Estimated by a model fitted to DFT

trigonal platinum ditelluride (0001) on a hexagonal niobium nitride (10-10) substrate / ML-estimated r²SCAN+rVV10 / ideal work of separation (W_sep): 0.47 J/m²